formula & space group & method & remark & theoretical minimum κ$_{L}$ [W/m-K] \\
\hline
Re$_{2}$S$_{4}$F$_{5}$ & No. 1 & ML-r2SCAN+rVV10 & - & 0.467 \\
Ca$_{3}$Zn$_{4}$As$_{2}$ & No. 189 & ML-DFT-r2SCAN & probably metallic, and in good metals electrons carry most of the heat & 0.785 \\
Nb$_{5}$H$_{2}$S$_{2}$F$_{2}$ & No. 47 & ML-DFT-r2SCAN & probably metallic, and in good metals electrons carry most of the heat & 1.13 \\
IrZnPd & Imma & ML-DFT-r2SCAN & probably metallic, and in good metals electrons carry most of the heat & 0.91 \\
Y6Au5 & Immm & ML-DFT-r2SCAN & probably metallic, and in good metals electrons carry most of the heat & 0.467 \\
La$_{3}$MnSn$_{5}$ & No. 193 & ML-r2SCAN+rVV10 & probably metallic, and in good metals electrons carry most of the heat & 0.492 \\
Ba$_{2}$CaCuGa$_{2}$F$_{14}$ & No. 15 & ML-DFT-r2SCAN & - & 0.94 \\
PdAuIn$_{2}$ & No. 139 & ML-DFT-r2SCAN & probably metallic, and in good metals electrons carry most of the heat & 0.437 \\
Ca$_{4}$EuIn$_{8}$Ga$_{4}$Sn$_{3}$ & No. 63 & ML-DFT-r2SCAN & probably metallic, and in good metals electrons carry most of the heat & 0.485 \\
Cr$_{3}$W & No. 223 & ML-DFT-r2SCAN & probably metallic, and in good metals electrons carry most of the heat & 1.29 \\
TaAlGaS$_{2}$O & No. 115 & ML-r2SCAN+rVV10 & probably metallic, and in good metals electrons carry most of the heat & 0.769 \\
Hf4Mg4SbAs7Pt8 & Ima2 & ML-DFT-r2SCAN & probably metallic, and in good metals electrons carry most of the heat & 0.651 \\
SrCaHf$_{8}$Al$_{8}$Pd$_{8}$ & No. 123 & ML-r2SCAN+rVV10 & probably metallic, and in good metals electrons carry most of the heat & 0.692 \\
W$_{2}$P$_{2}$O$_{7}$ & No. 12 & ML-r2SCAN+U & - & 1.17 \\
Li$_{2}$ZrGe$_{2}$O$_{7}$ & No. 15 & ML-DFT-r2SCAN & - & 1.36 \\
V$_{2}$Ga$_{3}$ & No. 43 & ML-DFT-r2SCAN & probably metallic, and in good metals electrons carry most of the heat & 1.13 \\
SrSc$_{2}$Mo$_{2}$Sb & No. 129 & ML-DFT-r2SCAN & probably metallic, and in good metals electrons carry most of the heat & 0.653 \\
BiTe$_{5}$ & No. 8 & ML-r2SCAN+rVV10 & probably metallic, and in good metals electrons carry most of the heat & 0.275 \\
Ca$_{3}$Al$_{2}$Zn$_{3}$S$_{9}$ & No. 2 & ML-DFT-r2SCAN & - & 0.797 \\
ZrNbZn$_{2}$InRh$_{3}$ & No. 123 & ML-DFT-r2SCAN & probably metallic, and in good metals electrons carry most of the heat & 0.86 \\
MgNiPt$_{4}$Ga$_{2}$ & No. 164 & ML-DFT-r2SCAN & probably metallic, and in good metals electrons carry most of the heat & 0.753 \\
Ti$_{2}$Ni$_{9}$Si & No. 123 & ML-DFT-r2SCAN & probably metallic, and in good metals electrons carry most of the heat & 1.58 \\
YZrSbO$_{6}$ & No. 149 & ML-DFT-r2SCAN & - & 1.40 \\
Y2Rh3CuGa4 & P-4m2 & ML-DFT-r2SCAN & probably metallic, and in good metals electrons carry most of the heat & 0.620 \\
La$_{3}$Sc$_{2}$In$_{4}$Ga$_{5}$BRh$_{3}$ & No. 164 & ML-DFT-r2SCAN & probably metallic, and in good metals electrons carry most of the heat & 0.660 \\
Ta$_{10}$NbCu$_{3}$Pt$_{3}$Au$_{3}$ & No. 139 & ML-DFT-r2SCAN & probably metallic, and in good metals electrons carry most of the heat & 0.736 \\
SrIn$_{8}$Ga$_{2}$Rh & No. 62 & ML-DFT-r2SCAN & probably metallic, and in good metals electrons carry most of the heat & 0.444 \\
Pd6AgSn & P4/mmm & ML-DFT-r2SCAN & probably metallic, and in good metals electrons carry most of the heat & 0.692 \\
La$_{6}$RhTe$_{5}$ & No. 12 & ML-r2SCAN+rVV10 & probably metallic, and in good metals electrons carry most of the heat & 0.414 \\
NaErMg$_{6}$Sn$_{2}$ & No. 194 & ML-DFT-r2SCAN & probably metallic, and in good metals electrons carry most of the heat & 0.594 \\
CaUF6 & Fm-3m & ML-r2SCAN+U & - & 0.692 \\
CH$_{4}$ON$_{2}$ & No. 113 & ML-DFT-r2SCAN & - & 1.34 \\